Estimated by a model fitted to DFT

## zinc-blende SiGe in F-43m, Na on Ge's site next to vanadium (V, which isn't a vacancy) on Ge's site, an ordered alloy
estimated hybrid DFT (HSE06) results
binding energy (positive if they attract) (between neutral defects): 1.52 eV

## Ge, Pt_Ge–Fᵢ pair
ML-predicted hybrid DFT (HSE06) results
binding energy (positive if they attract) (Pt_Ge(0) + F_i(+1) → Pt_Ge–F_i(+1)): 0.53 eV

## α-quartz SiO₂ in P3₂21, #154, Y_Si–Fᵢ pair
ML-hybrid DFT (HSE06) results
binding energy (positive if they attract) (Y_Si(+1) + F_i(+1) → Y_Si–F_i(+2)): 1.09 eV

## bixbyite In₂O₃, B_In–Ba_In pair
ML-hybrid DFT (HSE06) results
binding energy (positive if they attract) (Fermi level at the host's own trapped hole's level): 0.8 eV

## m-HfO₂, La_Hf–Coᵢ pair
surrogate hybrid DFT (HSE06) results
binding energy (positive if they attract) (La_Hf(-1) + Co_i(+2) → La_Hf–Co_i(+1)): 0.72 eV